Within ML-r2SCAN+rVV10, HgSnSe (P2_1/m, no. 11) is found to have an elastic constant (C66) of 11.0 GPa.

Within ML-r2SCAN, RuRh5 (P4/mmm, no. 123) is found to have an elastic constant (C66) of 153.1 GPa.

Within ML-r2SCAN, Ti2VGe6 (C222, no. 21) is found to have an elastic constant (C66) of 107.4 GPa.

C18H12ClCu2N4Pt2 (Ama2) was studied in ML-r2SCAN+rVV10, where its elastic constant (C66) equals 6.6 GPa.

Mo14H18MgO6 (P2_1/c, no. 14) was studied in ML-r2SCAN+rVV10, where its elastic constant (C66) equals 62.1 GPa.

α-BaSn(PO4)2 was studied in ML-r2SCAN, where its elastic constant (C66) equals 42.4 GPa.

Within ML-r2SCAN+rVV10 and r2SCAN, TiNbVMoO10 (P2_1/c, no. 14) is found to have an elastic constant (C66) of 44.6 GPa.

Within ML-r2SCAN, Mg7Sb2 (Cmmm, no. 65) is found to have an elastic constant (C66) of 21.0 GPa.

Within ML-r2SCAN, YMgSi2 (I4_1/amd, no. 141) is found to have an elastic constant (C66) of 58.5 GPa.

Ge2MnO3 (Cc, no. 9) was studied in ML-r2SCAN+U, where its elastic constant (C66) equals 16.4 GPa.

BaAuGa (Imm2, no. 44) was studied in ML-r2SCAN, where its elastic constant (C66) equals 15.2 GPa.

CaLaZr4Sc2N8 (Imma, no. 74) was studied in ML-r2SCAN, where its elastic constant (C66) equals 144.7 GPa.

Within ML-r2SCAN, HgBeSe2 (Pna21) is found to have an elastic constant (C66) of 28.9 GPa.

Within ML-r2SCAN+U, CoSn3Cd2(AsO4)6 (P1, no. 1) is found to have an elastic constant (C66) of 39.9 GPa.

Within ML-r2SCAN, Y2TiRh2 (C2/c, no. 15) is found to have an elastic constant (C66) of 27.4 GPa.

Within ML-r2SCAN+U, Sr2AsWO6 (C2/m, no. 12) is found to have an elastic constant (C66) of 21.6 GPa.

Within ML-r2SCAN, Ir7Zr3 (Pnma, no. 62) is found to have an elastic constant (C66) of 146.2 GPa.

La2Ni3Sn5 (Ibam, no. 72) was studied in ML-r2SCAN, where its elastic constant (C66) equals 51.7 GPa.

C14H8Cl4K2O5 (C2/c, no. 15) was studied in ML-r2SCAN+rVV10, where its elastic constant (C66) equals 6.2 GPa.

Within ML-r2SCAN, Ca4Pd3Ge (Pmm2, no. 25) is found to have an elastic constant (C66) of 24.2 GPa.

ZrCo2RhB2 (Cmmm, no. 65) was studied in ML-r2SCAN, where its elastic constant (C66) equals 153.1 GPa.

Within ML-r2SCAN, HfMnGe2 (Pbam, no. 55) is found to have an elastic constant (C66) of 85.3 GPa.

Within ML-r2SCAN, MnPd10 (C2/m, no. 12) is found to have an elastic constant (C66) of 75.7 GPa.

Within ML-r2SCAN, Y2Pd3GaZn4 (P-4m2, no. 115) is found to have an elastic constant (C66) of 28.9 GPa.

Within ML-r2SCAN, La2TmSi4Ge3 (P-4m2, no. 115) is found to have an elastic constant (C66) of 38.2 GPa.

Within ML-r2SCAN, K2CoO3 (C2/m) is found to have an elastic constant (C66) of 18.9 GPa.

Within ML-r2SCAN, Lu2Mn3Si5 (Ibam) is found to have an elastic constant (C66) of 91.3 GPa.

Within ML-r2SCAN+U, InV2O4 (P-1, no. 2) is found to have an elastic constant (C66) of 50.0 GPa.

Ca3V2TaN6 (C2/m) was studied in ML-r2SCAN, where its elastic constant (C66) equals 141.2 GPa.

Mg10Be2Al5Sn3Te20 (I4/m, no. 87) was studied in ML-r2SCAN+rVV10, where its elastic constant (C66) equals 15.6 GPa.

CaNb2Ir3 (P4/mmm, no. 123) was studied in ML-r2SCAN, where its elastic constant (C66) equals 65.7 GPa.

Ti3Cu2Ir (Cmmm, no. 65) was studied in ML-r2SCAN, where its elastic constant (C66) equals 35.5 GPa.